SnGe2O5 (P-3) | ML-HSE06 | estimated band gap: 3.09 eV